Estimates, from a fitted model

# ML-estimated lattice thermal conductivity [W/(m K)]; ML-estimated shear modulus [GPa]; ML-estimated Debye temperature θ_D [K]; ML-estimated melting point [K]; ML-estimated bulk modulus [gigapascals]
OsSb2Se (Im-3) | 3.25 44.3 226 1455 94
CeAgSn (P63/mmc) | 2.37 33.4 231 1422 63
Cu0.93Ag0.07InTe2 | 3.28 19.1 192 1035 41.5
Re2Bi2Br2O9 | 0.96 15.6 189 867 25.4
BaGa4SiHg3S12 | 1.10 20.9 233 1200 43.2
Rb(MnSn)2 | 2.17 19.3 200 1024 31.5
Ag2SnP2 | 1.22 26.1 215 895 69
Eu2ZnAs2 | 0.97 33.6 248 1553 52
TbCd2Bi2 | 1.73 20.6 155 972 48.4
Ta4K6S25 | 1.15 11.0 199 874 18.9
EuAgS | 1.33 28.3 223 1506 57
Ba2CaSb2 | 0.98 16.0 175 1494 28.5
CaMg2P2 | 5.9 43.1 470 1801 58
HfRuBi | 4.02 49.2 209 1702 141
Pd0.92Pt0.08Ni0.72Bi2.14 | 1.23 23.3 163 842 77
TaCoSi | 19.7 137 477 2229 235
Cu3SnP7 | 3.94 48.7 387 1040 79
Eu0.96Fe0.8Rh3.2Sb11.94 | 1.63 45.4 239 1156 87
NaVTe2 | 1.76 20.0 196 1168 35.6
Fe4P3.624Sb8.456Sr0.94 | 2.40 65 344 1149 103
Yb0.1034Ca0.8366Fe4Sb12.07 | 1.42 52 292 1123 89
Nd0.765Dy0.085Fe4Sb12 | 1.16 56 300 1190 89
Ce0.91Fe3.8Ru0.2Sb11.97 | 1.47 59 299 1205 90
CuSnTe2 (I-42d) | 2.32 16.4 182 792 40.5
PrSc0.95Sb0.9As0.1 | 3.73 37.6 254 1960 68
CoSiTc2 | 10.7 100 411 1912 251
NdTlAg2O3 (Pnma) | 1.59 23.0 208 1210 67
SmPdGe | 2.59 47.2 268 1674 107
Na5CuAs2 | 1.10 15.4 281 1086 29.4
SrCa2Sb2 | 2.35 19.1 223 1612 32.5
CuHgInSe3 | 0.85 19.0 182 1073 55
Eu0.96Fe3.92P11.94Ru0.08 | 9.8 117 624 1520 146